Machine-learning estimates, not calculations

According to estimated r2SCAN+rVV10, LaPd3 (111) grown on Ag (100) has a W_sep of 2.2 J/m^2.
According to estimated r2SCAN+rVV10, Mo2GaC (10-12) grown on NbSe2 (0001) has a W_sep of 1.6 J/m^2.
At the estimated r2SCAN+rVV10 level, Im-3m K(100) on P21/c Co2Al9(001) shows a W_sep of 0.9 J/m^2.
According to estimated r2SCAN+rVV10, LuRh2 (111) grown on Si (100) (remark: this method failed a lab check: work of separation) has a W_sep of 3.9 J/m^2.
According to estimated r2SCAN+rVV10, TiAl (101) deposited on InTaO4 (−111) (wolframite type) (remark: this method failed a lab check: a work of adhesion's change between two substrates) has a W_sep of 2.2 J/m^2.
At the estimated r2SCAN+rVV10 level, Cu(001) on B2O3(01−11) (trigonal boria structure) (remark: this method failed a lab check: a work of adhesion's change between two substrates) shows a W_sep of 0.4 J/m^2.
According to estimated r2SCAN+rVV10, Fe (110) deposited on TiSi2 (001) (C54 structure) (remark: this method has passed no lab check, and failed one on pairs that react) has a W_sep of 4.6 J/m^2.
According to estimated r2SCAN+rVV10, P4mm PbTiO3(210) on F-43m AlAs(110) has a W_sep of 1.2 J/m^2.
At the estimated r2SCAN+rVV10 level, c-BN (100) grown on rhombohedral GeTe (11-20) shows a W_sep of 1 J/m^2.
At the estimated r2SCAN+rVV10 level, Ni (111) grown on Ag3PS4 (100) (remark: this method failed a lab check: work of separation) shows a W_sep of 2 J/m^2.
At the estimated r2SCAN+rVV10 level, tetragonal BaTiO3 (110) grown on AlF3 (10-14) shows a W_sep of 1.8 J/m^2.
According to estimated r2SCAN+rVV10, Li (100) grown on SrCu2O2 (101) (remark: this method failed a lab check: work of separation) has a W_sep of 1.5 J/m^2.